Task: estimate the ML-r2SCAN result for TiVSb2 (P-3m1).
Answer: formation energy -0.43 eV per atom

Q: What does ML-r2SCAN+rVV10 give for Ca2BiN (P4/nmm)?
A: The formation energy is -0.98 eV per atom.

Task: estimate the ML-r2SCAN result for Ca7MgSn4O16 (Pbam).
Answer: formation energy -2.67 eV per atom

Q: What does ML-r2SCAN+rVV10 give for HfZnP (Cm)?
A: The formation energy is -0.82 eV per atom.

Q: What does ML-r2SCAN give for Zn8FeGa3O9N3 (P1)?
A: The formation energy is -1.32 eV per atom.

Q: What does ML-r2SCAN give for CoRh5Pd2 (I4/mmm)?
A: The formation energy is 0.06 eV per atom.

Q: What does ML-r2SCAN+rVV10 give for Ba3O2Te (I-4)?
A: The formation energy is -2.54 eV per atom.

Q: What does ML-r2SCAN+rVV10 give for La6CaS5 (C2/m)?
A: The formation energy is -2.14 eV per atom.